V4Al3 (space group C2/m), (010) surface
functional: ML-DFT-r2SCAN
surface energy per unit area: 2.01 J/m2

Sn2Fr2O3 (space group Pnma)
functional: ML-r2SCAN+rVV10
r2SCAN-BTE orientationally averaged lattice thermal conductivity at 300 K in the isotopically pure limit: 0.96 W m-1 K-1

Ba4GeSiP8 (space group I-4)
functional: ML-DFT-HSE06
predicted bandgap energy: 1.67 eV

SnCuO2 (space group Pmna)
functional: ML-DFT-r2SCAN
remark: without LO-TO splitting
highest Γ-point phonon frequency: 645 cm-1

C28H32O4S2 (space group P-1)
functional: ML-r2SCAN+rVV10
valence-band hole effective mass: 9.2 m0

In22Sn13.4Bi1.9O62.7 glass
functional: ML-r2SCAN with HSE06's shift
remark: a learned potential made the glass; this method failed a lab check
predicted optical band gap Eg from the Tauc plot: 2.18 eV

TiAlYSrO6 (space group Pc), (110) surface plane
functional: ML-DFT-r2SCAN
surface energy per unit area: 1.42 J/m2

Zr4MgTe3 (space group P63/mmc)
functional: ML-DFT-r2SCAN
unscreened plasma frequency: 1.93 eV

Ti18.2B18.2O63.6 glass
functional: ML-r2SCAN with HSE06's shift
remark: a learned potential made the glass; this method failed a lab check
predicted optical band gap Eg from the Tauc plot: 4.23 eV

SrZn3Se4 (space group I-42m)
functional: ML-DFT-r2SCAN
r2SCAN electronic dielectric constant: 6.03

LiF(100) (Fm-3m) on Sb2S3(100) (Pnma)
functional: ML-r2SCAN+rVV10 with HSE06 band edges
VBO (LiF − Sb2S3): -3.88 eV

In31.3Ga6.3Sn2O60.4 glass
functional: ML-DFT-r2SCAN
remark: a learned potential made the glass
static dielectric constant ε0: 15.5

NaBa2SbO6 (space group I4/m)
functional: ML-DFT-HSE06
ion-clamped dielectric constant: 3.56

junction between InP0.125Sb0.875 and In0.75Ga0.25As on a (001) InP substrate
functional: ML-HSE06 with spin–orbit coupling
remark: this method failed a lab check
CBO (In0.75Ga0.25As − InP0.125Sb0.875): -0.50 eV

Ca2SnO2Se2 (space group C2/m)
functional: ML-DFT-r2SCAN
shear modulus G: 28.7 GPa

In18.6Ta12.4Ge3.4O65.6 glass
functional: ML-r2SCAN+rVV10
remark: a learned potential made the glass
mass density: 7.17 g/cc

Tl3RbC4S8 (space group R-3c)
functional: ML-r2SCAN and r2SCAN+rVV10
ion-clamped dielectric constant: 5.01

PuTiF7 (space group P21), (10-1) surface
functional: ML-RPBE
E_ads(H) from RPBE: 0.02 eV

Ge11.8Ti10.1Al9.1Si3.8O65.2 glass
functional: ML-r2SCAN+rVV10
remark: a learned potential made the glass
mass density: 3.52 g/cc

CrAlBiO6 (space group P42nm), (100) surface plane, from the bulk band edges
functional: ML-DFT-HSE06
E_vac − E_VBM: 8.39 eV

Pt5Ge (space group R32), (10-14) surface plane
functional: ML-DFT-PBEsol
surface energy per unit area: 1.64 J/m2

Cu2SiS3(010) (Cc)/MoS2(0001) (R3m) interface
functional: ML-r2SCAN+rVV10
remark: this method failed a lab check
ideal work of separation (W_sep): 0.23 J/m2

ZrHoCsS2O2 (space group Cmm2)
functional: ML-r2SCAN and r2SCAN+rVV10
ion-clamped dielectric constant: 4.45

Ni16CuGa15 (space group Fm-3m)
functional: ML-DFT-r2SCAN
bulk modulus B: 180 GPa

TiCa4N4 (space group P-1), samarium substitutional on calcium (Sm_Ca)
functional: ML-r2SCAN with HSE06 band edges
remark: further charges may be stable; 4f levels left out
(0/+) donor level above the valence band: 2.34 eV

junction between Al0.125Ga0.875As0.5625Sb0.4375 and MgSe on a (001) InP substrate
functional: ML-HSE06 with spin–orbit coupling
remark: this method failed a lab check
VBO (Al0.125Ga0.875As0.5625Sb0.4375 − MgSe): 2.22 eV

Pu2Sr3S7 (space group I4/mmm)
functional: ML-DFT-HSE06
ion-clamped dielectric constant: 6.08

Pb2CaBa3O6 (space group P-3m1), (01-11) surface plane
functional: ML-DFT-r2SCAN
surface energy per unit area: 0.50 J/m2

gallium telluride (GaTe) (space group C2/m), antimony substitutional on tellurium (Sb_Te), optimal growth conditions for forming the defect
functional: ML-r2SCAN+rVV10 with HSE06 band edges
remark: further charges may be stable
formation energy (EF = Eg/2): 0.31 eV

IrAu2O3 (space group Pmn21), (001) surface plane
functional: ML-DFT-r2SCAN
E_vac − EF: 6.16 eV

SnCu2SiS4 (space group Pmn21), sulfur vacancy (V_S)
functional: ML-DFT-HSE06
remark: further charges may be stable
(-/0) acceptor level above the valence band: 1.54 eV

amorphous Zn38Hf32La30 oxide
functional: ML-r2SCAN with HSE06's shift
remark: a learned potential made the glass; this method failed a lab check
predicted optical band gap Eg from the Tauc plot: 4.57 eV